Surrogate-model predictions for known or invented materials (not simulated directly)

| Compound | Space group | Method | Remark | Result |
|---|---|---|---|---|
| BaYSn₂Se | P4/nmm, No. 129 | ML-DFT (r2SCAN) | - | mean linear thermal expansion at 300 K 15.2 ppm/K |
| amorphous Si–Sb–Te (25 at.% Si, 17 at.% Sb and 58 at.% Te) | - | ML-r2SCAN+D3 | a learned potential made the glass | predicted gap without tail states 1.28 eV |
| NaCaIrH6 | F-43m | ML-DFT (r2SCAN) | - | predicted band gap 3.80 eV |
| CaO(100) [Fm3̄m]/CuBS₂(103) [I4̄2d] junction | - | ML-r2SCAN+rVV10 with HSE06 band edges | - | valence offset (film less substrate) -0.04 eV |